Machine-learning estimates, not calculations

corundum (Al2O3), germanium-for-aluminum substitution paired with a scandium-for-aluminum substitution (Ge_Al–Sc_Al) / ML-estimated HSE06 / binding energy (positive if they attract) (Ge_Al(-1) + Sc_Al(0) → Ge_Al–Sc_Al(-1)): 0.28 eV
ZnO, carbon-for-zinc substitution paired with an iron-for-zinc substitution (C_Zn–Fe_Zn) / estimated HSE06 / binding energy (positive if they attract) (Fermi level at the conduction band's bottom): 0.5 eV
alpha-quartz SiO2, magnesium-for-silicon substitution paired with sodium at an interstitial site (Mg_Si–Na_i) / ML-predicted HSE06 (remark: shallow levels aren't counted) / transition level above valence band (+1/0): 1.46 eV
β-Ga2O3, arsenic-for-oxygen substitution paired with an iron-for-gallium substitution (As_O–Fe_Ga) / estimated HSE06 (remark: shallow levels aren't counted) / transition level below conduction band (+3/+2): 2.56 eV
cubic In2O3, titanium-for-indium substitution paired with copper at an interstitial site (Ti_In–Cu_i) / estimated HSE06 / binding energy (positive if they attract) (Ti_In(+1) + Cu_i(+2) → Ti_In–Cu_i(+3)): -0.48 eV
A-type La2O3, antimony-for-lanthanum substitution paired with hydrogen at an interstitial site (Sb_La–H_i) / ML-HSE06 / binding energy (positive if they attract) (Sb_La(0) + H_i(-1) → Sb_La–H_i(-1)): 0.57 eV
SiC (P63mc), vanadium migration by the vacancy mechanism, 4H, on Si's site, paired with a vacancy of Si, charge +1 / ML-estimated r2SCAN / migration barrier: 5.57 eV
rutile TiO2 (P42/mnm), beryllium at an interstitial site paired with nitrogen at an interstitial site (Be_i–N_i) / ML-predicted HSE06 / binding energy (positive if they attract) (Be_i(+2) + N_i(+4) → Be_i–N_i(+6)): -0.11 eV
β-Si3N4, antimony-for-silicon substitution paired with a zirconium-for-silicon substitution (Sb_Si–Zr_Si) / ML-HSE06 / binding energy (positive if they attract) (Sb_Si(-1) + Zr_Si(0) → Sb_Si–Zr_Si(-1)): 0.46 eV
monoclinic ZrO2 (P21/c), fluorine-for-oxygen substitution paired with beryllium at an interstitial site (F_O–Be_i) / ML-estimated HSE06 / binding energy (positive if they attract) (between neutral defects): 0.33 eV
monoclinic HfO2 (P21/c), cadmium-for-hafnium substitution paired with a silicon-for-hafnium substitution (Cd_Hf–Si_Hf) / ML-predicted HSE06 (remark: shallow levels aren't counted) / transition level above valence band (+1/0): 0.57 eV
rutile GeO2 (P42/mnm), Sb on Ge's site next to interstitial vanadium (V, which isn't a vacancy) / ML-estimated HSE06 (remark: shallow levels aren't counted) / transition level below conduction band (+2/+1): 0.74 eV
LaAlO3 (R-3c), As migration by the interstitial mechanism, rhombohedral, charge +5 / estimated HSE06 / migration barrier: 2.66 eV
InGaZnO4 (P2/m), Si on Zn's site next to Ta on In's site, an ordered alloy / ML-predicted HSE06 / binding energy (positive if they attract) (Si_Zn(+2) + Ta_In(+2) → Si_Zn–Ta_In(+4)): -0.92 eV
wurtzite AlN (P63mc), Li on Al's site next to interstitial Cr / ML-estimated HSE06 / binding energy (positive if they attract) (Li_Al(-2) + Cr_i(+2) → Li_Al–Cr_i(0)): 3.55 eV
InP, sodium-for-indium substitution paired with a selenium-for-phosphorus substitution (Na_In–Se_P) / estimated HSE06 (remark: shallow levels aren't counted) / transition level above valence band (0/-1): 0.12 eV
Si, silicon-vacancy-assisted migration of silicon-site tin, charge state +1 / surrogate r2SCAN / migration barrier: 1.67 eV
monoclinic ordered Hf0.5Zr0.5O2 (Pc), aluminum-for-zirconium substitution paired with a boron-for-zirconium substitution (Al_Zr–B_Zr), chemically ordered alloy / ML-estimated HSE06 (remark: shallow levels aren't counted) / transition level below conduction band (+1/0): 4.81 eV
CdTe, silver-for-cadmium substitution paired with a cadmium-site vacancy (Ag_Cd–V_Cd) / ML-predicted HSE06 (remark: shallow levels aren't counted) / transition level above valence band (-2/-3): 0.93 eV
GaN, germanium-for-gallium substitution paired with a zirconium-for-gallium substitution (Ge_Ga–Zr_Ga) / ML-predicted HSE06 / binding energy (positive if they attract) (Fermi level at mid-gap): -0.42 eV
zinc-blende GaAs (F-43m), C on Ga's site next to In on Ga's site / estimated HSE06 / binding energy (positive if they attract) (C_Ga(-1) + In_Ga(0) → C_Ga–In_Ga(-1)): 0.2 eV
C-type Y2O3, lutetium-for-yttrium substitution paired with a tungsten-for-yttrium substitution (Lu_Y–W_Y) / ML-HSE06 / binding energy (positive if they attract) (Lu_Y(0) + W_Y(+3) → Lu_Y–W_Y(+3)): 0.17 eV
h-BN (P63/mmc), Si on B's site next to Ti on B's site / ML-estimated HSE06 / binding energy (positive if they attract) (between neutral defects): 1 eV
ZnTe, diffusion of interstitial vanadium, charge state +2 / ML-estimated r2SCAN / migration barrier: 1.25 eV
AlAs, tin-for-aluminum substitution paired with nitrogen at an interstitial site (Sn_Al–N_i) / estimated HSE06 / binding energy (positive if they attract) (Sn_Al(+1) + N_i(0) → Sn_Al–N_i(+1)): 0.09 eV
zinc-blende ZnS, iron-for-zinc substitution paired with a silicon-for-sulfur substitution (Fe_Zn–Si_S) / ML-estimated HSE06 (remark: shallow levels aren't counted) / transition level below conduction band (0/-1): 1.68 eV
cubic Sc2O3 (Ia-3), diffusion of interstitial iron, bixbyite, charge state +2 / surrogate r2SCAN / migration barrier: 1.31 eV
MgO, magnesium-vacancy-assisted migration of magnesium-site strontium, charge state -2 / ML-estimated r2SCAN / migration barrier: 2.54 eV
2H-MoS2, boron-for-molybdenum substitution paired with a calcium-for-molybdenum substitution (B_Mo–Ca_Mo) / ML-estimated HSE06 / binding energy (positive if they attract) (B_Mo(-1) + Ca_Mo(0) → B_Mo–Ca_Mo(-1)): 1.47 eV
zinc-blende BAs, magnesium-for-boron substitution paired with a titanium-for-boron substitution (Mg_B–Ti_B) / estimated HSE06 / binding energy (positive if they attract) (Fermi level at mid-gap): 0.49 eV
zinc-blende Si0.5Ge0.5, gallium-for-silicon substitution paired with a nitrogen-for-silicon substitution (Ga_Si–N_Si), chemically ordered alloy / estimated HSE06 / binding energy (positive if they attract) (Ga_Si(-1) + N_Si(0) → Ga_Si–N_Si(-1)): 0.16 eV
C (Fd-3m), Ca migration by the vacancy mechanism, diamond-cubic, on C's site, paired with a vacancy of C, charge +2 / ML-estimated r2SCAN / migration barrier: 8.08 eV